Surrogate-model predictions for possibly hypothetical materials:

Np2Zn4O9 [P-3c1, trigonal] was studied in ML-r2SCANh, where its ε_s equals 19. Within ML-r2SCAN+U and HSE06, MnNa4SbO6 [P1, triclinic] is found to have an ε_s of 10. Within ML-r2SCAN and r2SCAN+rVV10, PdBe2Se3 [R-3, rhombohedral] is found to have an ε_s of 10. Ta3CuO8 [Pmma, orthorhombic] was studied in ML-r²SCAN, where its ε_s equals 50. InNaCs2Se3S [P21/c, monoclinic] was studied in ML-r2SCANh, where its ε_s equals 8. K2Ca2C3O9 [Cmc21, orthorhombic] was studied in ML-r²SCAN, where its ε_s equals 7. MgIn2O4 [Pnma] was studied in ML-r²SCAN, where its ε_s equals 22. Ti6BiPb17O36 [Pm, monoclinic] was studied in ML-r²SCAN, where its ε_s equals 34. Cd6Te5S [P3m1] was studied in ML-r2SCAN+rVV10 and HSE06, where its ε_s equals 10. Within ML-r²SCAN, AlCdNaAs2 [Cmc21, orthorhombic] is found to have an ε_s of 16. InLuO4 [P2/c, monoclinic] was studied in ML-r²SCAN, where its ε_s equals 15. Fe4YBaO7 [C2, monoclinic] was studied in ML-r2SCAN+U, with HSE06's ε∞, where its ε_s equals 19. HfAl4CSe6 [F-43m, cubic] was studied in ML-r²SCAN, where its ε_s equals 11. Hg3SnTl2Sb2S9 [P1, triclinic] was studied in ML-r2SCAN and r2SCAN+rVV10, where its ε_s equals 21. CoLuO4 [I4122, tetragonal] was studied in ML-r2SCAN+U and HSE06, where its ε_s equals 15. Within ML-r²SCAN, rubidium metatitanate [Cmce, orthorhombic] is found to have an ε_s of 8.